ZnSnTeO6 (P42nm) was studied in ML-HSE06 hybrid DFT, where its total magnetic moment per atom equals 0.000 μ_B/atom.
Within ML-r2SCAN with spin–orbit coupling, CdLi4O8Si2Sr (Pbcm, #57) is found to have a VB spin splitting of 0.00 meV.
InMoS2 (Cmcm, #63) was studied in ML-rev-vdW-DF2, where its density of states at the Fermi level equals 0.337 per eV per atom.
Th3SnO4 (P1) was studied in ML-r2SCAN meta-GGA, where its zero-point energy equals 43.9 meV/atom.
Within ML-r2SCAN+rVV10, C4H16Br4CuTe2O2 (C2/c, #15) is found to have an energy separation to the next conduction band of the same spin of 0.00 eV.
silicon mononitride (SiN) (Cmc2_1, #36) was studied in ML-r2SCAN+rVV10, where its hole density-of-states effective mass equals 1.77 mₑ.
a film of Sc (0001) on GaPO4 (01−12) was studied in ML-r2SCAN+rVV10 (remark: this method failed a lab check), where its wetting angle equals 21 °.
Within ML-r2SCAN+U, B5Mg3Mn3O15Y (C2/m, #12) is found to have a ⟨ωph⟩ of 510 cm-1.